Estimates, from a fitted model

ML-estimated band gap [electron-volts]
ZnMg₂N₂: 2.06
YV₀.₁₆Nb₀.₈₄O₄: 4.09
Mg₀.₅₉Zn₀.₄₁O: 5.29
Cu2ZnSn0.88Ge0.12Se4: 1.03
BaGeAu₂S₄: 2.16
In₀.₁Lu₁.₉SiO₅: 6.23
Ba₃Cl₂Co₂O₅: 1.77
B₀.₉Ga₀.₁N: 5.29